# Neural-network predictions for materials that may not exist

We ran ML-r²SCAN on SrAl2ZrO6 [C2/c] and found that its atomic volume is 13.4 A^3/atom.